* Ni2CoSn (P6122, no. 178): ML-r²SCAN permittivity at 633 nm (ε1) -6.1
* Ba6Mg2TiZn22B3 (P4mm, no. 99): ML-r²SCAN permittivity at 633 nm (ε1) -6.3
* Y3Ta8Ga5SiGe4 (Ima2, no. 46): ML-r²SCAN permittivity at 633 nm (ε1) 6.5
* Sr2CuPN (P21/m): ML-r²SCAN permittivity at 633 nm (ε1) 6.3
* Pt2MgTe (C2/c, no. 15): ML-r2SCAN+rVV10 permittivity at 633 nm (ε1) 1.8
* Sc2NiGe (R3m): ML-r2SCAN+rVV10 permittivity at 633 nm (ε1) 3.5
* La3NiGe3 (C2/m, no. 12): ML-r²SCAN permittivity at 633 nm (ε1) 6.1
* Mg2Zn7Cu6Sn2Ir4 (P4/mmm): ML-r²SCAN permittivity at 633 nm (ε1) -7.7
* Y2NiSb4 (P-4m2): ML-r²SCAN permittivity at 633 nm (ε1) -1.7
* Y3ScIn3S8 (C2/m, no. 12): ML-r2SCAN+rVV10 permittivity at 633 nm (ε1) 8.8
* SrZn2AlSi (I4mm): ML-r²SCAN permittivity at 633 nm (ε1) 8.6
* LaMgIn (Pnma): ML-r²SCAN permittivity at 633 nm (ε1) -2.3
* Ca2Ni2Si2C (C2/m, no. 12): ML-r²SCAN permittivity at 633 nm (ε1) -0.1
* Gd3Mn6P11 (P6mm, no. 183): ML-r²SCAN permittivity at 633 nm (ε1) 8.8
* HoAuMg2 (I-42m, no. 121): ML-r²SCAN permittivity at 633 nm (ε1) -8.9
* TiRhNiAl (F-43m): ML-r²SCAN permittivity at 633 nm (ε1) 8.3